Surrogate-model predictions

Calculations on N on Si's site next to a vacancy of Si in zinc-blende SiGe (space group F-43m) (an ordered alloy) with ML-predicted HSE06 hybrid DFT yield a binding energy for neutral pair from neutral constituents (energy cost of separating the pair) of 0.81 eV.
With ML-predicted HSE06 hybrid DFT, we obtain for B replacing Si complexed with a N interstitial in 4H-silicon carbide (space group P6$_3$mc, no. 186) a binding energy for $\mathrm{B_{Si}}$′ + $\mathrm{N_{i}}$′ ⇌ ($\mathrm{B_{Si}}$-$\mathrm{N_{i}}$)′′ (energy cost of separating the pair) of 0.38 eV.
With estimated HSE06 hybrid DFT, we obtain for Te on O's site next to Zr on Hf's site in monoclinic HfO2 (space group P21/c) a binding energy for $\mathrm{Te_{O}}^{×}$ + $\mathrm{Zr_{Hf}}^{×}$ ⇌ ($\mathrm{Te_{O}}$-$\mathrm{Zr_{Hf}}$)$^{×}$ (energy cost of separating the pair) of 0.16 eV.
Calculations on Li on Si's site next to Zn on Si's site in beta-Si3N4 (space group P63/m) with ML-HSE06 hybrid DFT yield a binding energy for neutral pair from neutral constituents (energy cost of separating the pair) of 1.29 eV.
With ML-predicted HSE06 hybrid DFT, we obtain for Ag interstitial migration in monoclinic zirconia (neutral) a migration barrier of 1.97 eV.
Calculations on Nb interstitial migration in zinc-blende boron arsenide (neutral) with ML-r2SCAN meta-GGA yield a migration barrier of 2.71 eV.
Calculations on a substitutional Al atom complexed with a substitutional Sb atom in diamond (carbon) with ML-HSE06 hybrid DFT yield a binding energy for Fermi level at the valence band maximum (energy cost of separating the pair) of 1.94 eV.
With ML-predicted r2SCAN meta-GGA, we obtain for Hf interstitial migration in rhombohedral lithium tantalate (+2 charge state) a migration barrier of 1.71 eV.
With ML-HSE06 hybrid DFT, we obtain for Hf on La's site next to Lu on La's site in hexagonal La2O3 (space group P-3m1) (remark: shallow levels aren't counted) a (2+/+) CTL above the VBM of 0.43 eV.
With surrogate HSE06 hybrid DFT, we obtain for C replacing N complexed with Mg replacing B in c-boron nitride (remark: shallow levels aren't counted) a (-/2-) CTL below the CBM of 2.86 eV.
With surrogate HSE06 hybrid DFT, we obtain for In on Ge's site next to Li on Ge's site in rutile GeO2 (space group P42/mnm) a binding energy for neutral pair from neutral constituents (energy cost of separating the pair) of 1.23 eV.
Calculations on Cd replacing Al complexed with a vacant Al site in α-alumina (space group R$\bar{3}$c, no. 167) with surrogate HSE06 hybrid DFT (remark: shallow levels aren't counted) yield a (3-/4-) CTL above the VBM of 2.62 eV.